# Estimates from a network trained on simulations for real and hypothetical materials

SrZn2O3 (space group Immm, no. 71); ML-r2SCAN; αh 3.5
Al0.5Ga0.5P/In0.0625Al0.125Ga0.8125As (substrate: Zn0.875Cd0.125Se(001)); ML-HSE06 + spin-orbit coupling; estimated band gap Eg of Al0.5Ga0.5P 1.70 eV
Rb3LuSi2O7 (space group P63/mmc, no. 194); ML-r2SCAN shifted to the HSE06 gap; estimated E_onset − Eg 1.005 eV
MgNi2Rh3 (space group P4/mmm, no. 123); ML-r2SCAN; real permittivity ε′ at 633 nm -14.9
Ti4Pt3Ir (space group R-3m, no. 166); ML-r2SCAN; resistivity × MFP, worst axis 11.1 ×10⁻¹⁶ Ω m²
Zn3Y3Al2 (space group Pmmm, no. 47); ML-r2SCAN; elastic stiffness constant C33 110 GPa
Sc2HfRu9 (space group P4/mmm); ML-r2SCAN; Debye temp. 365 K
Ba4La4In2Cu (space group P1, no. 1); ML-r2SCAN; largest sphere-integrated spin magnetic moment 0.22 Bohr magnetons
Sc2RhSe5 (space group Pbam, no. 55); ML-r2SCAN; cell volume per atom 21.7 A^3/atom
Rh3PdB2 (space group Pm); ML-r2SCAN; ħω of the lowest plasmon 20.5 eV
SrPa2O6 (space group Cmme, no. 67); ML-HSE06; estimated Eg^dir (with SOC) 4.46 eV
BaTi6B2N5 (space group Aea2); ML-r2SCAN; total DOS at the Fermi energy 0.328 per eV per atom